Approximate values from a learned model for known or invented materials.

BaTa2Bi12O24 (space group P222), neutral O vacancy, O-rich by ML-r2SCAN → defect formation energy 3.1 eV
ScHfN$_{2}$(10$\bar{1}$1) (space group P$\bar{3}$m1) by ML-r2SCAN → surface energy σ 2.0 J/m²
VNb5InSb (space group Pmm2) by ML-r2SCAN+rVV10 → shear modulus 49 GPa
pentaniobium trisilicide (space group I4/mcm), silicon–niobium anti-site defect pair, charge: 0 by ML-r2SCAN → close anti-site pair energy 4.1 eV
ZrNi$_{3}$/3C-SiC(001) by ML-r2SCAN with HSE06 band edges (remark: this method failed a lab check) → E$_{c}$ − E$_{F}$ at the interface 0.6 eV
V$_{3}$Rh$_{2}$Pt$_{3}$ (space group Immm) by ML-r2SCAN → plasma frequency 3.3 eV
CrTe (space group I41md), (100) surface by ML-r2SCAN+rVV10 → surface energy σ 0.5 J/m²
CoMn$_{8}$V$_{8}$ (space group Pnma), interstitial vanadium diffusion, path: the easiest by ML-r2SCAN on a learned potential's paths → migration energy barrier 0.7 eV
PaTiZn3 (space group R-3m) by ML-r2SCAN → B$_{0}$ 105 GPa
C12H16F4N2O6V (space group P-1) by ML-r2SCAN+rVV10 → effective mass of electrons 14 m₀
cubic HfW$_{2}$(100) contact on zinc-blende BeTe(100), lattice match 2 by ML-r2SCAN+rVV10 with HSE06 band edges (remark: this method failed a lab check) → E$_{c}$ − E$_{F}$ at the interface 1.6 eV
YRhIn$_{2}$ (space group Immm), indium–rhodium anti-site defect pair, charge: 0 by ML-r2SCAN → close anti-site pair energy 1.4 eV
non-crystalline Hf–Ge–Sb–Se (19 at.% Hf, 2 at.% Ge, 6 at.% Sb and 73 at.% Se) by ML-r2SCAN+rVV10 (remark: a learned potential made the glass) → ΔE$_{f}$ -0.8 eV atom⁻¹
Ag$_{2}$GaFeO$_{4}$(0001) (space group P$\bar{3}$m1), from the bulk band edges by ML-HSE06 → ionisation energy 4.7 eV
amorphous Si0.8Ga0.2O1.63N0.18 on GaN by ML-r2SCAN with hybrid band edges (remark: a learned potential made the glass; this method failed a lab check) → electron barrier height 3.0 eV
cubic ScPdSb(100)/tetragonal Sr$_{3}$Ti$_{2}$O$_{7}$(001) heterojunction by ML-r2SCAN+rVV10 with HSE06 band edges → valence band offset ΔE$_{v}$ (positive if lower in Sr$_{3}$Ti$_{2}$O$_{7}$) 2.8 eV
Ca$_{6}$Au$_{2}$Sn$_{7}$ (space group C2/m) by ML-r2SCAN → predicted band gap E$_{g}$ 0.0 eV
La$_{2}$Pd$_{14}$Ga$_{3}$ (space group R$\bar{3}$m) by ML-PBEsol → predicted band gap E$_{g}$ 0.0 eV
CrTeO3 (space group R-3) by ML-r2SCAN+U → shear modulus 29 GPa
Li$_{10}$Au$_{3}$Zn$_{4}$SiAl$_{2}$As$_{10}$(021) (space group C2) by ML-r2SCAN → surface energy σ 0.6 J/m²
Ca$_{3}$TlP(110) (space group Pm$\bar{3}$m) by ML-r2SCAN → E$_{vac}$ − E$_{F}$ 2.5 eV
amorphous Si11S89 by ML-r2SCAN+D3 (remark: a learned potential made the glass) → formation energy E$_{f}$ -0.2 eV atom⁻¹
Al(001) on SrO(001) (rock salt structure) by ML-r2SCAN+rVV10 with HSE06 band edges → E$_{c}$ − E$_{F}$ at the interface 1.4 eV
bilayer of TaZnTe$_{2}$ by ML-r2SCAN+rVV10 (remark: this method failed a lab check) → separation energy per unit area 0.36 J/m²
LaIr$_{2}$/CdS(0001) by ML-r2SCAN → interface energy E$_{int}$ -0.7 J/m²
Rb4CuH3 (space group Pmmm) by ML-r2SCAN+rVV10 → formation enthalpy -0.1 eV atom⁻¹
TaSn$_{2}$N(103) (space group P4/nmm) by ML-r2SCAN+rVV10 → E$_{vac}$ − E$_{F}$ 4.2 eV
TiMoCrAl2C2 (space group P2/m) by ML-r2SCAN → B$_{0}$ 166 GPa
Mg2Zn3Te5 (space group I-4m2) by ML-r2SCAN → isotopically pure average lattice thermal conductivity at 300 K (r2SCAN, BTE) 11 W/mK
LaZnIn$_{5}$(113) (space group P4/mmm) by ML-r2SCAN → E$_{vac}$ − E$_{F}$ 3.9 eV
Li2Mg3I8 (space group R-3m), (11-23) surface by ML-r2SCAN → surface energy σ 0.1 J/m²
pyrite-type PdAs$_{2}$(100) contact on hexagonal InN(10$\bar{1}$0) by ML-r2SCAN+rVV10 with HSE06 band edges (remark: this method failed a lab check) → E$_{c}$ − E$_{F}$ at the interface -0.7 eV